Estimates for ideal, clean interfaces

With ML-predicted r2SCAN+rVV10, we obtain for a film of hexagonal LaGa₂(0001) on cubic YPt₃(111) a work of separation of 2.9 J/m².